Surrogate-model predictions

| compound | functional | remark | result |
|---|---|---|---|
| rhenium (0001) [P6₃/mmc]/Pd₇Se₂ (001) [P2₁/c] stack | ML-r²SCAN+rVV10 | - | work of separation (WoS) 3.42 J/m^2 |
| Al₃Sc (111) on top of Nb-terminated niobium diboride (0001) | ML-r²SCAN+rVV10 | this method has passed no lab check, and failed one on pairs that react | interfacial cleavage energy 4.02 J/m^2 |
| silver copper sulfide (110) [Cmcm]/Sm₂O₂Se (01-11) [P-3m1] stack | ML-r²SCAN+rVV10 | - | work of separation (WoS) 0.6 J/m^2 |
| silver (111) [Fm-3m]/CaZnF₄ (101) [I4₁/a] stack | ML-r²SCAN+rVV10 | this method failed a lab check: work of separation | work of separation (WoS) 0.62 J/m^2 |
| rhodium silicide (100) [P2₁3]/nickel (111) [Fm-3m] stack | ML-r²SCAN+rVV10 | - | work of separation (WoS) 3.65 J/m^2 |
| osmium (10-10) [P6₃/mmc]/cobalt distannide (100) [I4/mcm] stack | ML-r²SCAN+rVV10 | - | work of separation (WoS) 3.04 J/m^2 |
| Cmcm HfSi2(010) on Pm-3m Cu3Au(100) | ML-r²SCAN+rVV10 | - | work of separation (WoS) 4.39 J/m^2 |
| SrMg₂N₂ (0001) [P-3m1]/RbSmO₂ (0001) [R-3m] stack | ML-r²SCAN+rVV10 | - | work of separation (WoS) 0.22 J/m^2 |